None of the values below was calculated or measured; each is a machine-learned estimate of what the named method would yield. Some random noise has been added.

The ML-predicted HSE06 number for the binding energy Eb (> 0 is attractive) for neutral defects of the Ta-Co pair (Ta_In–Co_In) in zinc-blende InP (F-43m) is about 0.55 eV.
Using ML-predicted r2SCAN, we find that the relaxed separation energy per unit area for a layer of La (001) on a substrate of B-terminated TiB₂ (0001) (aluminium diboride type) with 8.4e14 Al atoms per square centimetre sandwiched between them (remark: not checked against measurements) is 3.2 J/m^2.
The predicted binding energy (neutral pair from neutral constituents, energy cost of separating the pair) for a vacancy–carbon defect pair (V(Si)–C(Si)) in zinc-blende SiGe (ordered mixed crystal), using ML-predicted HSE06, is 0.0 eV.
Within the ML-predicted HSE06 approximation, the binding energy (positive if they attract) (between neutral defects) for a Sb-on-As substitution next to Nb at an interstitial site in AlAs takes the value 0.2 eV.
In the case of a nearest-neighbor v(P)–Co(In) pair in zinc-blende InP (F-43m), the complex binding energy for neutral pair from neutral constituents (positive = bound) from ML-predicted HSE06 is 0.2 eV.
Entry for the CuS₂/Si (100) heterointerface hosting the Hf interstitial (remark: an idealized interface): ML-predicted r2SCAN solute segregation energy (energy with the dopant at its preferred interface site less that with it in the semiconductor) = about -4.2 eV.
